ML-r2SCAN with HSE06 band edges predicts that a vacant fluorine site (VF) in NaPbGaF$_6$ (space group P312) (in the growth environment that most promotes this defect) (remark: further charges may be stable) has a defect formation energy at mid-gap of 0.71 eV. ML-r²SCAN predicts that L21 ScAu$_2$Al has a bulk resistivity at room temperature of 35.6 micro-ohm cm.